Machine-learning estimates, not calculations

We ran ML-r2SCAN+rVV10 on trigonal PtS2 (0001) deposited on orthorhombic Ca2Sn (001) and found that its W_sep is 1.1 J m⁻².
We ran ML-r2SCAN+rVV10 on cubic PbS (100) deposited on kesterite-type Cu2ZnGeTe4 (100) and found that its W_sep is 0.3 J m⁻².
We ran ML-r2SCAN+rVV10 on rutile-type CoF2 (100) deposited on hexagonal CaP (10-10) and found that its W_sep is 2 J m⁻².
We ran ML-r2SCAN+rVV10 on trigonal Ag2F (01-11) deposited on cubic NaBr (100) (remark: this method failed a lab check: work of separation) and found that its W_sep is 0.5 J m⁻².
We ran ML-r2SCAN+rVV10 on cubic VH2 (111) deposited on rhombohedral Al6Ge5 (10-11) (remark: this method failed a lab check: work of separation) and found that its W_sep is 1.3 J m⁻².
When Pm-3m TiTc(100) on Pbcn W2C(010) is calculated with ML-r2SCAN+rVV10, the W_sep is 5.5 J m⁻².
When P63/mmc Ti2AlN(0001) on P4/nmm BiOBr(001) is calculated with ML-r2SCAN+rVV10 (remark: this method failed a lab check: work of separation), the W_sep is 1.6 J m⁻².
We ran ML-r2SCAN+rVV10 on hexagonal Ti2AlC (0001) deposited on rhombohedral RbDyO2 (10-11) (remark: this method failed a lab check: work of separation) and found that its W_sep is 1.7 J m⁻².
We ran ML-r2SCAN+rVV10 on Fm-3m Co2MnGe(100) on I4/mmm Sr2TiO4(001) (remark: this method failed a lab check: work of separation) and found that its W_sep is 2 J m⁻².
When cubic AlP (100) deposited on monoclinic ZnAs2 (100) is calculated with ML-r2SCAN+rVV10, the W_sep is 0.9 J m⁻².
When body-centered cubic Li (111) deposited on tetragonal LaOBr (001) is calculated with ML-r2SCAN+rVV10 (remark: this method failed a lab check: work of separation), the W_sep is 0.4 J m⁻².
When hexagonal Mg (10-10) deposited on hexagonal TaB2 (10-12) is calculated with ML-r2SCAN+rVV10, the W_sep is 2.3 J m⁻².